Predictions of a model fitted to DFT for real and hypothetical materials (not first-principles results):

[ML-hybrid DFT (HSE06)] Mg5TeSe4 (space group I4/mmm, no. 139), V_Te (remark: further charges may be stable): (0/−) charge transition level above the VBM = 2.18 eV
[ML-hybrid DFT (HSE06)] Cu2CdGeSe3S (space group Cm): static k value = 11.3
[ML-DFT (r2SCAN)] LuAl7In12Ga12N32 (space group P-1, no. 2): clamped-ion dielectric permittivity ε(∞) = 5.89
[ML-r2SCAN+U] LaGaTeO6 (space group P-31c, no. 163), gallium–tellurium anti-site defect pair, charge: 0: defect formation energy E_form of a closely spaced antisite pair = 1.97 eV
[ML-DFT (r2SCAN)] CsSm(SeO3)(SeO4) (space group P2_1/c, no. 14): heat of formation = -1.79 eV atom⁻¹
[ML-r2SCAN+rVV10] Nb(110) bonded to B-terminated Ta2B(001) (CuAl2 structure) (remark: this method failed a lab check): work of separation W_sep = 5.17 J/m2
[ML-r2SCAN+rVV10 with HSE06 band edges] Rh(001) on MgAl2O4(001) (spinel structure): n-SBH = 3.58 eV
[ML-DFT (r2SCAN)] plutonium scandium ruthenium oxide Pu5Sc14Ru3O4 (space group P2_1/c, no. 14): ħω_p = 0.98 eV
[ML-DFT (r2SCAN)] Cs2NaAs3O9 (space group P321, no. 150), temperature: 300: Tr(κL)/3 of the isotopically pure material at 300 K (BTE, r2SCAN functional) = 0.67 W/(m K)
[ML-hybrid DFT (HSE06)] amorphous Si55Ta45 oxynitride with 24% N (remark: a learned potential made the glass): estimated band gap (tail states included) = 3.47 eV
[ML-DFT (r2SCAN)] titanium cadmium lead boride Ti10Cd2PbB16 (space group P3m1, no. 156): ħω_p = 3.05 eV
[ML-DFT (r2SCAN)] Sc6Hf4C8Bi (space group P2/m): incompressibility = 124 GPa
[ML-r2SCANh] CsCO (space group I4/mmm, no. 139), neutral V_O, O-rich conditions: energy of formation = 4.94 eV
[ML-DFT (PBEsol)] cobalt gallium boride Co6Ga2B (space group P-62m, no. 189): ρ(300 K) = 31.8 μΩ-cm
[ML-r2SCAN+D3] amorphous Ge25Sb22Se40Te13 (remark: a learned potential made the glass): formation energy = -0.09 eV atom⁻¹
[ML-HSE06 + SOC] Si0.5625Ge0.3125Sn0.125/SiGe (6.25% Ge) (substrate: Ge(001)) (remark: this method failed a lab check): VBM of Si0.5625Ge0.3125Sn0.125 relative to Si0.9375Ge0.0625 = 0.21 eV
[ML-DFT (r2SCAN)] vanadium iridium tungsten oxide V4Ir6W2O25 (space group I-4, no. 82), (101) facet: workfunction = 5.78 eV
[ML-r2SCAN+rVV10 with HSE06 band edges] monolayer MoSSe (S side down) on Cu3Au(111) (remark: this method failed a lab check): n-SBH = 0.39 eV
[ML-DFT (r2SCAN)] BaSiGeN2O2 (space group Pbcn, no. 60): effective hole mass = 1.97 m_e
[ML-r2SCAN and r2SCAN+rVV10] olivine-type Mg2GeS4: static k value = 9.1
[ML-DFT (r2SCAN)] Ge (space group I4/mmm), dilute S solute: solution energy E_sol (elemental solute reference) = 0.30 eV
[ML-r2SCAN with HSE06 band edges] PdCoO2 contact on β-Ga2O3(001) (remark: this method failed a lab check): n-SBH = 1.72 eV
[ML-r2SCAN+U and HSE06] Sr4TeO6 (space group C2/c, no. 15): clamped-ion dielectric permittivity ε(∞) = 3.65
[ML-DFT (r2SCAN)] copper scandium oxide CuSc3O6 (space group R3, no. 146), neutral V_O, O-rich conditions: energy of formation = 2.10 eV
[ML-DFT (r2SCAN)] tantalum manganese niobium oxide Ta5Mn3Nb4O21 (space group P2_12_12_1, no. 19): estimated energy gap = 0.61 eV
[ML-r2SCAN+U and HSE06] potassium iron oxide K6Fe2O5 (space group Cm, no. 8): clamped-ion dielectric permittivity ε(∞) = 2.90
[ML-DFT (r2SCAN)] amorphous Al50Si26Y15Ti9 oxide (remark: a learned potential made the glass): estimated band gap (tail states included) = 3.39 eV
[ML-r2SCAN+rVV10] C8H10N4OS2 (space group P2_1, no. 4): heat of formation = -0.08 eV atom⁻¹
[ML-DFT (r2SCAN)] Ba2PoO4 (space group Fmm2, no. 42): clamped-ion dielectric permittivity ε(∞) = 5.05
[ML-r2SCAN+rVV10] C11H20N2O3 (space group P-1): estimated energy gap = 4.64 eV
[ML-DFT (r2SCAN)] amorphous Si86P14 oxynitride with 17% N (remark: a learned potential made the glass): DC dielectric constant = 4.52
[ML-hybrid DFT (HSE06)] a-(SiO2)0.684(Sc2O3)0.224(Y2O3)0.092 (remark: a learned potential made the glass): estimated band gap (tail states included) = 5.65 eV